Machine-learning estimates, not calculations

Task: estimate the ML-predicted r²SCAN result for vacancy-assisted diffusion of substitutional Fe on Hf sites in monoclinic HfO2 (space group P2_1/c) (neutral).
Answer: migration barrier 3.25 eV

Task: estimate the ML-r²SCAN result for diffusion of interstitial Mn in monoclinic ZrO2 (space group P2_1/c) (+1 charge state).
Answer: migration barrier 2.81 eV